# A fitted model's guesses for possibly hypothetical materials

LiCl(100) [Fm-3m]/Ba2ZnAs2(010) [Ibam] interface by ML-r2SCAN+rVV10 with HSE06 band edges -> valence band lineup (LiCl measured from Ba2ZnAs2) -4.35 eV
R-3c Cr2O3(0001) on F-43m InP(111)A, fit 4 by ML-r2SCAN+rVV10 with HSE06 band edges -> valence band lineup (Cr2O3 measured from InP) -1.81 eV
BP(110) [F-43m]/AgAlTe2(101) [I-42d] interface by ML-r2SCAN+rVV10 with HSE06 band edges -> valence band lineup (BP measured from AgAlTe2) -0.10 eV
AgBr(100) [Fm-3m]/AlGaAs2(100) [P-4m2] [zincblende (110)] interface by ML-r2SCAN+rVV10 with HSE06 band edges -> valence band lineup (AgBr measured from AlGaAs2) -1.16 eV
ZnS(110) [F-43m]/Ba2ZnN2(001) [I4/mmm] interface, coincidence cell 2 by ML-r2SCAN+rVV10 with HSE06 band edges -> valence band lineup (ZnS measured from Ba2ZnN2) -3.09 eV
WS2(0001) [P6_3/mmc]/ZnIn2Te4(100) [I-4] interface by ML-r2SCAN+rVV10 with HSE06 band edges -> valence band lineup (WS2 measured from ZnIn2Te4) 0.48 eV
Sb2TeSe2(0001) [R3m]/BaMg2Bi2(0001) [P-3m1] interface by ML-r2SCAN+rVV10 with HSE06 band edges -> valence band lineup (Sb2TeSe2 measured from BaMg2Bi2) -1.19 eV
Fm-3m RbCl(100) on Pnnm RuSb2(110) by ML-r2SCAN+rVV10 with HSE06 band edges -> valence band lineup (RbCl measured from RuSb2) -2.63 eV
MgH2(100) [P4_2/mnm]/GeS(100) [Pnma] interface by ML-r2SCAN+rVV10 with HSE06 band edges -> valence band lineup (MgH2 measured from GeS) -2.26 eV
KBr(100) [Fm-3m]/CaPtF6(01-12) [R-3] interface by ML-r2SCAN+rVV10 with HSE06 band edges -> valence band lineup (KBr measured from CaPtF6) 1.55 eV
GdAlO3(001) [Pnma]/Rb2S(111) [Fm-3m] interface by ML-r2SCAN+rVV10 with HSE06 band edges (remark: 4f levels left out) -> valence band lineup (GdAlO3 measured from Rb2S) -2.16 eV
R-3m Bi2Se3(0001) on P42/mnm ZnF2(100) by ML-r2SCAN+rVV10 with HSE06 band edges -> valence band lineup (Bi2Se3 measured from ZnF2) 4.20 eV